# Output of a DFT surrogate for known or invented materials (not calculations)

Calculations on TlAlSe3 (Cc) with ML-r2SCAN+rVV10 yield an isotopically pure average lattice thermal conductivity at 300 K (r2SCAN, BTE) of 0.51 W/(m·K).
With ML-r2SCAN+rVV10, we obtain for Ir2Se3 (R-3c) an isotopically pure average lattice thermal conductivity at 300 K (r2SCAN, BTE) of 21.0 W/(m·K).